Estimates, from a fitted model

Each compound, then its ML-estimated band gap [eV]
Al1.95In0.05Se3: 3.07
Rb2PtI2Br4: 1.53
Ba3FeS3.8Se0.2Cl: 1.59
V3BiO4: 0.17
Ba1.99Sr0.01NdNbO6: 3.87
CsYW3O8: 1.07
Ca3Hg3BN4: 1.75
Nd2Si4CN6: 3.51
Zn2P: 1.29
CsY0.1Tm0.9CdTe3 (No. 63): 1.76
In0.2Ga0.8Sb: 0.54
Rb2Cu14SnAu2S12: 1.34
In0.1Al0.9Sb (No. 216): 1.60
InOCl: 4.07
Cu2AgAsO4: 1.32
NaYZnSe3: 2.48
CeTm0.98Dy0.02S3: 1.29
Ca2ZnSi2S7: 3.88
As0.75In0.11Al0.89Sb0.25: 1.73
Ba3V1.88P0.12O8: 3.54
Rb0.01Na0.99I: 5.80
KB3P2O10: 7.81
FeBiW2O9: 2.27
SnSeI: 1.71